Crystal	Symmetry	Case	Theory	Remark	Result
SrCaZnPt$_2$(0 1 0) slab	Immm	-	an ML model of the study of adsorption in HSE06 (starting from r2SCAN's structures)	-	adsorption energy of N by HSE06 0.95 eV
ordered AuBTe$_{1.5}$S$_{0.5}$	C2	-	ML-r²SCAN	-	electron effective mass 0.30 m_e
NbNi$_3$/aluminum arsenide (110) Schottky contact	-	-	ML-r2SCAN with HSE06 band edges	this method failed a lab check	electron barrier 0.82 eV
pyrite-type palladium diantimonide (100)/tetragonal Ca$_4$Sb$_2$O (001) interface	-	-	ML-r2SCAN+rVV10 with HSE06 band edges	this method failed a lab check	electron barrier 1.04 eV
crystalline IrNb on amorphous ZrO2 with 2 O/nm² between them	-	-	ML-r²SCAN	a learned potential made the glass	unrelaxed work of separation 4.20 J/m²
NdV$_2$Al$_4$(3 0 1) slab	I4/mmm	-	ML-r²SCAN	-	work function 3.74 eV
TaPt$_3$/aluminum phosphide (001) Schottky contact	-	-	ML-r2SCAN with HSE06 band edges	this method failed a lab check	electron barrier 0.78 eV
Cs$_{12}$AuCl$_9$F$_2$	Cmmm	-	ML-r2SCAN+rVV10	-	electron effective mass 1.38 m_e
ZnAl$_2$SnAs$_4$	I$\bar{4}$	H interstitial	an ML model of the study of a defect (r2SCAN+rVV10, against HSE06's band edges)	further charges may be stable	defect's formation energy in mid-gap, under the growth that favours it 1.87 eV
amorphous ZrAlLaGeO$_x$ (Zr:Al:La:Ge = 33:31:23:13)	-	-	ML-r²SCAN	a learned potential made the glass	static dielectric constant 17.0
β-Al$_{0.25}$Ga$_{1.75}$O$_3$/β-Al$_{0.5}$In$_{0.5}$GaO$_3$ interface, pseudomorphic on β-Al$_{0.5}$In$_{0.5}$GaO$_3$($\bar{2}$01)	-	-	an ML model of a dielectric-dependent hybrid with spin–orbit coupling	this method failed a lab check	hole barrier from the first layer into the second -0.27 eV
amorphous HfSiLaTaO$_x$ (Hf:Si:La:Ta = 59:21:12:8)	-	-	ML-r2SCAN+rVV10	a learned potential made the glass	Young's modulus 112 GPa
Ti$_3$Al$_4$C$_6$	R$\bar{3}$m	-	ML-r²SCAN	-	resistivity at 300 K 34.7 μΩ cm
Co2C	P-3m1	Co migration by the vacancy mechanism, path: the easiest	ML-r2SCAN on a learned potential's paths	-	migration barrier 1.49 eV
Zn$_{0.3125}$Cd$_{0.6875}$Se/Si$_{0.125}$Ge$_{0.875}$ interface, pseudomorphic on GaAs(001)	-	-	ML-HSE06 with spin–orbit coupling	this method failed a lab check	hole barrier from the first layer into the second -1.16 eV
Na5Ti3TlF20	P2/c	-	ML-HSE	-	estimated band gap 5.85 eV
Sc$_2$AsS(1 0 0) slab	Pnma	-	ML-r²SCAN	-	work function 3.47 eV
amorphous La-Ge-Al-O-N (cation ratio La:Ge:Al = 51:26:23, N/(N+O) = 0.37)	-	-	an ML model of a learned potential	-	density 5.20 g/cm³
WNi4 on GaN(0001)	-	-	ML-r²SCAN	-	interface energy 2.14 J/m²
Zn$_7$H$_6$S$_5$	P$\bar{1}$	-	ML-r2SCAN+rVV10	-	electron effective mass 0.47 m_e
Ni$_2$Ga$_3$/AlGaN$_2$ (10$\bar{1}$0) Schottky contact	-	-	ML-r²SCAN	-	interface energy 1.87 J/m²
Ag$_2$BiInO$_4$	P$\bar{3}$m1	Ag on the In site	ML-HSE	further charges may be stable	transition level above valence band (+1/0) 0.04 eV
Sr$_2$Ca$_{10}$AgGeAu$_4$	F$\bar{4}$3m	-	ML-r²SCAN	-	plasma frequency 1.81 eV
amorphous BePO4 on 4H-SiC	-	-	ML-r2SCAN with hybrid band edges	a learned potential made the glass; this method failed a lab check	electron barrier 3.80 eV